Rough figures, taken from calculations and perturbed at random.

Note on boron in copper at 500 K: GB segregation free energy with approximate r2SCAN is -1.26 eV.
Within approximate r2SCAN, the lowest total energy found for defects 3.85 Å apart minus that of the nearest pair in the 0 charge state for a Ga-on-Zn antisite defect adjacent to N replacing O (Ga_Zn–N_O) in IGZO (InGaZnO4) (P2/m, an ordered alloy) comes to about 0.76 eV.
According to approximate HSE06, the barrier to migration in the [0 1 0] direction for vacancy-mediated N diffusion on the O sublattice in monoclinic hafnium dioxide (P21/c, q = -1) equals about 3.6 eV.
For the charge-state transition level (0/2−) referenced to the VBM for Al replacing Hf adjacent to the Cu interstitial (Al_Hf–Cu_i) in baddeleyite-type hafnium dioxide, the approximate r2SCAN value is 4.0 eV.
